Estimated by a model fitted to DFT

ML-predicted r2SCAN gives La(i) in the +3 charge state in zinc-blende AlAs a migration energy of 1.56 eV.
estimated HSE06 predicts that migration of interstitial Se in Al2O3 [C2/m] (θ-phase, charge -2) has a migration barrier of 1.28 eV.